Estimates only: a machine-learned model predicted what each named method would give, and no value below is a calculation or measurement. Some random noise has been added.

For the binding energy (separated minus paired, all defects neutral) of a single Cr atom replacing Mo immediately neighbouring N at a site normally held by S in monolayer MoS2, estimated HSE06 yields 0.8 eV.
For a complex of substitutional Mg on the Sc site and one vanadium atom in place of a host Sc atom at nearest-neighbour separation in bixbyite Sc2O3 (remark: all defects neutral), the defect-pair binding energy at the estimated HSE06 level of theory is 4.66 eV.
In estimated HSE06, the binding energy (neutral pair relative to its separate neutral parts, positive if bound) associated with zinc-blende ZnTe containing the Mo_Zn substitutional defect and an extra Ru atom between lattice sites as nearest neighbours is 2.4 eV.
Estimated HSE06 puts the defect-pair binding energy (all species neutral, positive for attraction) for interstitial Fe and Sb occupying one P site in adjacent positions in the GaP lattice at -0.02 eV.
We consider one F atom in an interstitial position as a nearest neighbour of the Ag-on-Ti substitution in tetragonal SrTiO3, for which the estimated HSE06 pair binding energy (energy of the isolated neutral defects minus that of the neutral pair) is 1.4 eV.
In the case of a vacant Al site adjacent to interstitial Au in wurtzite AlN, the neutral complex binding energy from estimated HSE06 is about 6.8 eV.
What does estimated HSE06 give for the defect-defect binding energy of Mg on the Sr sublattice as a nearest neighbour of a single Hf atom replacing Ti in SrTiO3 (remark: all defects neutral)? 1.05 eV.
Question: For substitutional Be on the Sn site paired with the Au_i defect at nearest-neighbour distance in SnO, what is the defect-pair binding energy (all species neutral, positive for attraction) in estimated HSE06? Answer: 0.8 eV.
